ML-r²SCAN gives Mg2SiSe4 (I-42m) a mean phonon frequency of 200 cm-1.